| Compound | Space group | Functional | Result |
|---|---|---|---|
| Sr2Rh3Ge2 | Pmma | ML-DFT-r2SCAN | K_0 85 GPa |
| BaPb2Sb2 (barium lead antimonide) | No. 166 | ML-r2SCAN+rVV10 | shear modulus of elasticity 21.0 GPa |
| Pr5Si4 (praseodymium silicide) | No. 92 | ML-DFT-r2SCAN | shear modulus of elasticity 34.4 GPa |
| Pd2Ga on an O-terminated diamond(111) substrate | - | ML-DFT-r2SCAN | interfacial energy γ -1.83 J/m² |